Estimates from a network trained on simulations for real and hypothetical materials (not calculations):

When tetragonal YB₄(001) with a rhombohedral Ba₃Nb₂O₈(01-12) overlayer is calculated with ML-r²SCAN+rVV10, the shortest interatomic distance across the interface is 1.64 angstrom.
When tetragonal BaSrTi₂O₆(110) [perovskite (100)] with a trigonal SnS₂(0001) overlayer is calculated with ML-r²SCAN+rVV10, the shortest interatomic distance across the interface is 2.93 angstrom.